Estimates for ideal, clean interfaces

InGaAs2(100) [zincblende (110)]/RbO(001)
functional: estimated r²SCAN+rVV10
work of interfacial separation: 0.44 J/m2

Ta2B(001)/V3B2(100)
functional: estimated r²SCAN+rVV10
work of interfacial separation: 5.9 J/m2

Ru(0001) on RhSi(110) (FeSi structure)
functional: estimated r²SCAN+rVV10
remark: this method has passed no lab check, and failed one on pairs that react
work of separation (WoS): 4.09 J/m2

ThO2(111) (fluorite structure) with a Cd(0001) overlayer
functional: estimated r²SCAN+rVV10
remark: this method failed a lab check: a work of adhesion's change between two substrates
work of separation (WoS): 0.48 J/m2

GaPO4(0001)/Ge(100)
functional: estimated r²SCAN+rVV10
work of interfacial separation: 1.29 J/m2

PaN(100)/Hf3Te2(001)
functional: estimated r²SCAN+rVV10
work of interfacial separation: 1.25 J/m2

Ta2Ni(110)/Cr2O3(0001)
functional: estimated r²SCAN+rVV10
remark: this method failed a lab check: work of separation
work of interfacial separation: 4.55 J/m2

PdHg(101)/ZrRu(100)
functional: estimated r²SCAN+rVV10
work of interfacial separation: 3.25 J/m2

In(101)/Ra(110)
functional: estimated r²SCAN+rVV10
work of interfacial separation: 1.25 J/m2

P-43n Ag3PO4(110) on Imma Zn2SnO4(010) [spinel (110)]
functional: estimated r²SCAN+rVV10
work of interfacial separation: 1.69 J/m2

CdP2(010)/Pb3O4(100)
functional: estimated r²SCAN+rVV10
work of interfacial separation: 0.75 J/m2

MoP(10-10)/Co2B(211)
functional: estimated r²SCAN+rVV10
work of interfacial separation: 3.83 J/m2

LaCd(111)/ThIr5(0001)
functional: estimated r²SCAN+rVV10
work of interfacial separation: 5.03 J/m2

P63/mmc Ti3Al(0001) on Pnnm NiSb2(010)
functional: estimated r²SCAN+rVV10
work of interfacial separation: 2.48 J/m2

Mo(100)/Cr3C2(001)
functional: estimated r²SCAN+rVV10
work of interfacial separation: 5 J/m2

P-31m SrSb2O6(11-20) on R-3 La4Ti3O12(0001)
functional: estimated r²SCAN+rVV10
work of interfacial separation: 1.38 J/m2

Pnma Ir2Si(100) on Fd-3m Si(100)
functional: estimated r²SCAN+rVV10
remark: this method failed a lab check: work of separation
work of interfacial separation: 4.3 J/m2

I4/mcm Ni2B(211) on I-42d AgGaSe2(101)
functional: estimated r²SCAN+rVV10
remark: this method failed a lab check: work of separation
work of interfacial separation: 1.64 J/m2

VH2(111)/Ar(111)
functional: estimated r²SCAN+rVV10
remark: this method failed a lab check: work of separation
work of interfacial separation: 0.17 J/m2

B6O(01-12)/TiS3(001)
functional: estimated r²SCAN+rVV10
work of interfacial separation: 2.17 J/m2

I4/mmm TaNi2(001) on Fm-3m Pt(110)
functional: estimated r²SCAN+rVV10
work of interfacial separation: 4.99 J/m2

VNi3(101)/CaCl2(110)
functional: estimated r²SCAN+rVV10
remark: this method failed a lab check: work of separation
work of interfacial separation: 0.84 J/m2

SrTl(110)/ferroelectric orthorhombic ZrO2(110)
functional: estimated r²SCAN+rVV10
remark: this method failed a lab check: work of separation
work of interfacial separation: 1.35 J/m2

Ti3InN(111)/ThRh3(111)
functional: estimated r²SCAN+rVV10
work of interfacial separation: 4.49 J/m2